ML-r2SCAN+rVV10 gives an In(101) (I4/mmm)/KCuO<sub>2</sub>(010) (Cmcm) junction (remark: this method failed a lab check) a separation work of 0.4 J/m².

ML-r2SCAN+rVV10 predicts that Al6AsP5 [C2] (remark: without LO-TO splitting) has a highest-frequency Γ mode without LO–TO splitting of 464 1/cm.

ML-r2SCAN+rVV10 gives a GeTe(100) (Fm-3m)/Hf<sub>3</sub>Al<sub>3</sub>C<sub>5</sub>(0001) (P6<sub>3</sub>/mmc) junction (remark: this method failed a lab check) a separation work of 1.9 J/m².

ML-r²SCAN predicts that the Hf impurity in Pd at T = 750 K has a free energy of solute segregation to grain boundaries of 0.0 eV.

ML-r2SCAN+rVV10 with HSE06 band edges predicts that AlSb(110) (F-43m)/GaAs(100) (F-43m), fit 2 has a band offset VBM(AlSb) − VBM(GaAs) of 0.0 eV.

ML-r²SCAN predicts that the (100) surface of monoclinic Ba<sub>2</sub>BiS<sub>6</sub>Ta [C2/m] (from the bulk band edges) has a valence band maximum below the vacuum level of 5.6 eV.

ML-r²SCAN gives the InGaP<sub>2</sub>(001)–TiSe interface an interfacial energy σ of 0.5 J/m².

ML-r²SCAN predicts that the (211) surface of cubic zinc(II) sulfide (ZnS) [Fm-3m] (from the bulk band edges) has a valence band maximum below the vacuum level of 6.0 eV.

ML-r²SCAN gives cubic Bi<sub>8</sub>In<sub>2</sub>Pr<sub>3</sub>Y<sub>3</sub> [Pm-3m] a compression modulus of 54 GPa.

ML-r²SCAN predicts that WON [P21/c] (remark: without LO-TO splitting) has a highest-frequency Γ mode without LO–TO splitting of 832 1/cm.

ML-r²SCAN gives Sn3GeTe4 [I4/mmm] a ρ(300 K) of 59 μΩ-cm.

ML-r²SCAN predicts that Sc3TiCu4SnIr [C2] (remark: without LO-TO splitting) has a highest-frequency Γ mode without LO–TO splitting of 272 1/cm.

ML-HSE predicts that KHgPS4 [I-4] has a predicted band gap of 3.2 eV.

ML-HSE gives a B dopant on a Se site (B<sub>Se</sub>) in tetragonal Al<sub>3</sub>As<sub>2</sub>CuSe<sub>2</sub> [P-4m2] (remark: further charges may be stable) an ε(1−/0) − E<sub>v</sub> of 0.5 eV.

ML-r²SCAN predicts that the (110) surface of orthorhombic MoNb<sub>2</sub>TaTi<sub>3</sub>Zn<sub>4</sub> [Imma] has a workfunction of 4.1 eV.

ML-HSE06+SOC predicts that the interface of In<sub>0.4375</sub>Ga<sub>0.5625</sub>As with In<sub>0.5</sub>Al<sub>0.5</sub>As<sub>0.75</sub>Sb<sub>0.25</sub>, strained to InP (001) (remark: this method failed a lab check) has a band offset CBM(In<sub>0.5</sub>Al<sub>0.5</sub>As<sub>0.75</sub>Sb<sub>0.25</sub>) − CBM(In<sub>0.4375</sub>Ga<sub>0.5625</sub>As) of 0.6 eV.

ML-r²SCAN gives the InGaP<sub>2</sub>(110)–TaPd<sub>2</sub> interface an interfacial energy σ of 0.5 J/m².

ML-r2SCAN+rVV10 with HSE06 band edges gives KCl(100) (Fm-3m)/BeF<sub>2</sub>(10-10) (P3<sub>1</sub>21) a band offset VBM(KCl) − VBM(BeF<sub>2</sub>) of 3.5 eV.

ML-r²SCAN predicts that cubic As<sub>21</sub>Cs<sub>2</sub>I<sub>5</sub>Sr<sub>6</sub> [P2<sub>1</sub>3] has a high-frequency dielectric constant ε<sub>∞</sub> (r2SCAN) of 6.5.

ML-r²SCAN predicts that a dilute Mn dopant in omega-phase titanium has an enthalpy of solution from the pure element of 0.2 eV.

ML-r²SCAN predicts that amorphous Zn45W45Ga10 oxide (remark: a learned potential made the glass) has a static relative permittivity ε<sub>r</sub> of 11.

ML-r²SCAN gives trigonal Ni<sub>15</sub>Si<sub>24</sub>Ta [P3m1] an elastic shear modulus of 76 GPa.

ML-r²SCAN predicts that trigonal Co<sub>4</sub>FeNi<sub>4</sub> [P-3m1] has an ω<sub>p</sub> of 6.6 eV.

ML-r2SCAN+rVV10 with HSE06 band edges predicts that I41md NbAs(001) on P-3m1 PtS2(0001) (remark: this method failed a lab check) has a Schottky barrier Φ<sub>n</sub> of 0.7 eV.